Estimates, from a fitted model

compound | ML-estimated modulus of elasticity [GPa]
Mn$_{0.5}$V$_{0.5}$B$_{2}$ 450
Na2CS 29
C$_{7}$H$_{6}$O$_{2}$Se 17
Zr$_{5}$GeSb$_{2}$ 170
TaRh$_{0.12}$Fe$_{1.88}$ 280
Pt0.9Rh0.1 [Fm-3m] 180
Li$_{2}$CH$_{6}$O$_{6}$ [R-3] 34
TaCr3 290
Ca$_{3}$FeAs$_{3}$ 77
Fe$_{11}$Pt 200
WGa$_{2}$ 190
Mo$_{0.49}$V$_{0.51}$ 190
Ta$_{4}$CoC$_{3}$ 360
Nb$_{1.04}$Fe$_{11.96}$ 210
Ti4CdS3O12 90
Mg$_{0.98}$Pb$_{0.02}$ 47
Tc$_{2}$As 260
Hf$_{0.51}$Ta$_{0.49}$C$_{0.94}$ 503
OCoSi 270
Ti$_{3}$AlSi 190
Ti0.8Hf0.2N0.97 450
Mg2Si0.5Ge0.5 110
O$_{4}$Pt$_{9}$ 130
La$_{1.99}$Sm$_{0.01}$C$_{3.025}$ 110